Machine-learning estimates, not calculations

monoclinic ZrO2, complex of N substituting for O and substitutional In on the Zr site at nearest-neighbour separation
functional: ML-HSE06
remark: shallow levels aren't counted
+6/+4 transition level relative to the CBM (downward): 4.88 eV